Machine-learning estimates, not calculations

tetragonal K2UO4(001)/tetragonal Sr2TiO4(001) interface by ML-r2SCAN+rVV10 => work of separation (WoS) 0.42 J/m²
tetragonal Ba2ZnN2(001)/cubic NaBr(100) interface by ML-r2SCAN+rVV10 => work of separation (WoS) 0.54 J/m²
Au(001)/YAlO3(001) interface by ML-r2SCAN+rVV10 (remark: this method failed a lab check: a work of adhesion's change between two substrates) => interfacial cleavage energy 1.02 J/m²
Fm-3m NaI(110) on P63/mmc LiO(10-12) by ML-r2SCAN+rVV10 => work of separation (WoS) 0.77 J/m²
orthorhombic LaRh(010)/tetragonal TiSb2(101) interface by ML-r2SCAN+rVV10 => work of separation (WoS) 1.64 J/m²
tetragonal CuAl2(110)/anti-ThCr2Si2-type La2BiO2(101) interface by ML-r2SCAN+rVV10 => work of separation (WoS) 1.37 J/m²
pyrite-type PdAs2(100)/cubic CsAu(100) interface by ML-r2SCAN+rVV10 (remark: this method failed a lab check: work of separation) => work of separation (WoS) 1.1 J/m²
P63/mmc NiSb(0001) on P63/mcm Nb5N6(0001) by ML-r2SCAN+rVV10 => work of separation (WoS) 2.39 J/m²
P4/mmm BaNb4O6(001) on Fm-3m PaAs(100) by ML-r2SCAN+rVV10 => work of separation (WoS) 2.18 J/m²
B2 TiRe(111)/rhombohedral RbSmSe2(0001) interface by ML-r2SCAN+rVV10 (remark: this method failed a lab check: work of separation) => work of separation (WoS) 0.69 J/m²
fcc Co(100)/cubic GaAs(110) interface by ML-r2SCAN+rVV10 (remark: this method failed a lab check: work of separation) => work of separation (WoS) 2.44 J/m²
hexagonal YB2(11-20)/fcc Cu(110) interface by ML-r2SCAN+rVV10 => work of separation (WoS) 3.22 J/m²
Im-3m Fe(111) on R-3m Al4C3(0001) by ML-r2SCAN+rVV10 (remark: this method failed a lab check: work of separation) => work of separation (WoS) 1.72 J/m²
R-3m KYS2(10-11) on R-3m Ge4As2Te7(0001) by ML-r2SCAN+rVV10 => work of separation (WoS) 0.23 J/m²
hexagonal Zr(0001)/cubic BaSnO3(100) interface by ML-r2SCAN+rVV10 (remark: this method failed a lab check: work of separation) => work of separation (WoS) 4.19 J/m²
cubic HfC(100)/cubic BaMoO3(100) interface by ML-r2SCAN+rVV10 => work of separation (WoS) 1.92 J/m²
Pm-3n Nb3Sn(110) on Fm-3m CaF2(110) by ML-r2SCAN+rVV10 (remark: this method failed a lab check: work of separation) => work of separation (WoS) 1.01 J/m²
B2 TiRe(110)/tetragonal CsAuCl3(112) interface by ML-r2SCAN+rVV10 (remark: this method failed a lab check: work of separation) => work of separation (WoS) 2.66 J/m²
cubic Cu3Au(111)/cubic LuMg(100) interface by ML-r2SCAN+rVV10 => work of separation (WoS) 3.28 J/m²
Al(111)/Zr-terminated SrZrO3(101) interface by ML-r2SCAN+rVV10 (remark: this method failed a lab check: a work of adhesion's change between two substrates) => interfacial cleavage energy 1.23 J/m²
tetragonal MnAl(001)/bcc Na(100) interface by ML-r2SCAN+rVV10 => work of separation (WoS) 1.23 J/m²
cubic TiN(100)/pyrite-type PtAs2(100) interface by ML-r2SCAN+rVV10 (remark: this method failed a lab check: work of separation) => work of separation (WoS) 1.68 J/m²
P63/mmc Hf(0001) on Pm-3m NbIr3(110) by ML-r2SCAN+rVV10 => work of separation (WoS) 6.47 J/m²
orthorhombic YGe3(010)/orthorhombic CrB(010) interface by ML-r2SCAN+rVV10 => work of separation (WoS) 4.11 J/m²